Estimated by a model fitted to DFT

Q: What does estimated hybrid DFT (HSE06) give for K on Hf's site next to La on Hf's site in HfO2 (space group Pca21) (remark: shallow levels aren't counted)?
A: The trap level E_t − E_v (2−/−) is 1.16 eV.

Q: What does ML-predicted hybrid DFT (HSE06) give for Li_Al-Fe_Al in α-aluminum(III) oxide (remark: shallow levels aren't counted)?
A: The trap level E_t − E_v (2−/−) is 2.14 eV.

Q: What does ML-predicted hybrid DFT (HSE06) give for Pd_C-Be_Si in 4H-carborundum (remark: shallow levels aren't counted)?
A: The trap level E_t − E_v (0/+) is 0.71 eV.

Task: estimate the ML-hybrid DFT (HSE06) result for Zr_Ga-Ba_Ga in wurtzite gallium mononitride (remark: shallow levels aren't counted).
Answer: trap level E_t − E_v (+/2+) 0.23 eV